Rough figures, taken from calculations and perturbed at random

monoclinic hafnium dioxide (P21/c, monoclinic), complex of a N atom occupying an O lattice site and the Li interstitial; approximate HSE06; complex binding energy (positive = bound) for N_{O}•• + Li_{i}• → (N_{O}-Li_{i})••• -0.26 eV